ML-DFT (r2SCAN) predicts that monoclinic Na₂W₂O₇ (sodium ditungstate) [C2] has an average electron effective mass of 2.57 m_0.

ML-r2SCAN+U predicts that rhombohedral Ag₆NiSr₁₂ [R3̄] has a Drude plasma energy ħΩ_p of 1.90 eV.

ML-r2SCAN+rVV10 predicts that TiIr₃(100) on top of Ca₂GeO₄(100) (remark: this method failed a lab check) has a work of separation per unit area of 1.32 J m-2.

ML-r2SCAN+rVV10 gives a Cr(110) contact to ML MoSi₂N₄ a rigid work of separation of 0.98 J m-2.